Learned estimates of DFT results for materials that may not exist (not first-principles results)

Calculations on rhombohedral Li₂MnWO₆ [R3] with ML-hybrid DFT (HSE06) yield a high-frequency dielectric constant ε_∞ of 6.08.